{"compound": "β-Al0.75Ga1.25O3/β-Al0.5In0.5GaO3 on β-Al1.5Ga0.5O3(001)", "method": "an ML model of a dielectric-dependent hybrid+SOC", "remark": "this method failed a lab check", "conduction band lineup (β-Al0.5In0.5GaO3 measured from β-Al0.75Ga1.25O3) [eV]": -0.86}
{"compound": "β-Al0.5In0.25Ga1.25O3/β-Al1.25In0.5Ga0.25O3 on β-Al1.25Ga0.75O3(−201)", "method": "an ML model of a dielectric-dependent hybrid+SOC", "remark": "this method failed a lab check", "conduction band lineup (β-Al1.25In0.5Ga0.25O3 measured from β-Al0.5In0.25Ga1.25O3) [eV]": 0.31}
{"compound": "β-Al1.25In0.5Ga0.25O3/β-Al0.75In0.5Ga0.75O3 on β-Ga2O3(−201)", "method": "an ML model of a dielectric-dependent hybrid+SOC", "remark": "this method failed a lab check", "conduction band lineup (β-Al0.75In0.5Ga0.75O3 measured from β-Al1.25In0.5Ga0.25O3) [eV]": -0.43}
{"compound": "SrHfO3/AgNbO3, strained to Ba0.5Pb0.5Hf0.75Sn0.25O3 (001)", "method": "an ML model of a dielectric-dependent hybrid+SOC", "remark": "this method failed a lab check", "conduction band lineup (AgNbO3 measured from SrHfO3) [eV]": -2.94}
{"compound": "β-(AlxIn1−x)2O3 (x = 0.75)/β-AlxIn1−xGaO3 (x = 0.5), strained to β-Al0.5Ga1.5O3 (001)", "method": "an ML model of a dielectric-dependent hybrid+SOC", "remark": "this method failed a lab check", "conduction band lineup (β-Al0.5In0.5GaO3 measured from β-Al1.5In0.5O3) [eV]": -0.85}
{"compound": "BiAlO3/KNbO3, strained to AgNbO3 (001)", "method": "an ML model of a dielectric-dependent hybrid+SOC", "remark": "this method failed a lab check", "conduction band lineup (KNbO3 measured from BiAlO3) [eV]": -0.34}
{"compound": "NaTaxSb1−xO3 (x = 0.75)/SrSnO3, strained to KTa0.25Nb0.75O3 (001)", "method": "an ML model of a dielectric-dependent hybrid+SOC", "remark": "this method failed a lab check", "conduction band lineup (SrSnO3 measured from NaTa0.75Sb0.25O3) [eV]": -0.14}
{"compound": "LaAlxY1−xO3 (x = 0.75)/Ba0.5Sr0.5Hf0.5Ge0.5O3, strained to BaTiO3 (001)", "method": "an ML model of a dielectric-dependent hybrid+SOC", "remark": "this method failed a lab check", "conduction band lineup (Ba0.5Sr0.5Hf0.5Ge0.5O3 measured from LaAl0.75Y0.25O3) [eV]": 0.16}
{"compound": "SrZrO3/SrSnxTi1−xO3 (x = 0.5), strained to YLuO3 (001)", "method": "an ML model of a dielectric-dependent hybrid+SOC", "remark": "this method failed a lab check", "conduction band lineup (SrSn0.5Ti0.5O3 measured from SrZrO3) [eV]": -0.69}
{"compound": "Ba0.5Pb0.5Hf0.5Ti0.5O3/LaScxLu1−xO3 (x = 0.75), strained to SrSnO3 (001)", "method": "an ML model of a dielectric-dependent hybrid+SOC", "remark": "this method failed a lab check", "conduction band lineup (LaSc0.75Lu0.25O3 measured from Ba0.5Pb0.5Hf0.5Ti0.5O3) [eV]": 2.29}
{"compound": "AgNbO3/CaTiO3, strained to GdScO3 (001)", "method": "an ML model of a dielectric-dependent hybrid+SOC", "remark": "this method failed a lab check", "conduction band lineup (CaTiO3 measured from AgNbO3) [eV]": 0.76}
{"compound": "PbHfxSn1−xO3 (x = 0.75)/Sr0.5Pb0.5Zr0.75Ti0.25O3, strained to La0.5Y0.5LuO3 (001)", "method": "an ML model of a dielectric-dependent hybrid+SOC", "remark": "this method failed a lab check", "conduction band lineup (Sr0.5Pb0.5Zr0.75Ti0.25O3 measured from PbHf0.75Sn0.25O3) [eV]": 0.26}
{"compound": "β-AlGaO3/β-In0.5Ga1.5O3 on β-Al1.25In0.25Ga0.5O3(010)", "method": "an ML model of a dielectric-dependent hybrid+SOC", "remark": "this method failed a lab check", "conduction band lineup (β-In0.5Ga1.5O3 measured from β-AlGaO3) [eV]": -1.66}
{"compound": "PbTiO3/CaZrO3, strained to KNbO3 (001)", "method": "an ML model of a dielectric-dependent hybrid+SOC", "remark": "this method failed a lab check", "conduction band lineup (CaZrO3 measured from PbTiO3) [eV]": 2.29}
{"compound": "KNbxSb1−xO3 (x = 0.5)/KTaO3, strained to SrTiO3 (001)", "method": "an ML model of a dielectric-dependent hybrid+SOC", "remark": "this method failed a lab check", "conduction band lineup (KTaO3 measured from KNb0.5Sb0.5O3) [eV]": -0.81}
{"compound": "BiGaO3/BaxSr1−xTiO3 (x = 0.5), strained to LaInO3 (001)", "method": "an ML model of a dielectric-dependent hybrid+SOC", "remark": "this method failed a lab check", "conduction band lineup (Ba0.5Sr0.5TiO3 measured from BiGaO3) [eV]": -0.16}